Estimates, from a fitted model

For each compound: ML-estimated Debye temperature θ_D [K]; ML-estimated atomic volume Ω [Å³]
Cl2La3N3Zn2: 283 19.01
ErGaO3: 486 11.82
Ir2Rh15Se15: 270 17.01
cubic As4K8Sn (Fd-3m): 189 35.5
Sr0.6Ca0.4S: 355 25.4
PtGe0.75Pb0.25: 230 17.38
S3Si4: 376 21.4
Li2AlIr: 341 13.39